Surrogate-model predictions

polar orthorhombic HfO2, single W atom replacing Hf in the first coordination shell of B at a site normally held by Hf by surrogate HSE06 (remark: shallow levels aren't counted) → thermodynamic +3/+2 level above the valence band 0.51 eV
4H-SiC in P63mc, B_Si-Sr_Si complex by surrogate HSE06 (remark: shallow levels aren't counted) → -2/-3 thermodynamic level (from VBM) 2.44 eV
corundum (Al2O3), Ag_Al substitutional defect immediately neighbouring an extra Mn atom between lattice sites by estimated HSE06 → defect-pair binding energy for Ag_Al(-2) + Mn_i(+2) → Ag_Al–Mn_i(0) 2.42 eV
wurtzite GaN, P occupying one Ga site immediately neighbouring interstitial Ni by ML-predicted HSE06 → binding energy for E_F pinned at mid-gap 0.02 eV